Machine-learning estimates, not calculations

Crystal & Space group & System & Functional & Result \\
\hline
cubic Y$_{2}$O$_{3}$ & Ia$\bar{3}$, no. 206 & Cu interstitial paired with a S atom occupying an O lattice site & estimated HSE06 & E$_{b}$ for S$_{O}^{2+}$ + Cu$_{i}^{2+}$ -> (S$_{O}$–Cu$_{i}$)$^{4+}$ (positive = bound) -0.79 eV \\
beta-Ga$_{2}$O$_{3}$ & - & Cr interstitial paired with a Sr atom occupying a Ga lattice site & ML-predicted HSE06 & E$_{b}$ for Sr$_{Ga}^{-}$ + Cr$_{i}^{0}$ -> (Sr$_{Ga}$–Cr$_{i}$)$^{-}$ (positive = bound) 0.29 eV \\